# Surrogate-model predictions for real and hypothetical materials

[ML-r²SCAN] TiV2Mo2 [Cmcm]: ε″ (interband, 1 eV) = 41.4
[ML-r²SCAN+rVV10] Cu5InO4 [P-1]: ε″ (interband, 1 eV) = 3.17
[ML-r²SCAN] Ta₅PdAu₂ [No. 139]: ε″ (interband, 1 eV) = 43.0
[ML-r²SCAN+rVV10] Y₂SnS [No. 166]: ε″ (interband, 1 eV) = 19.6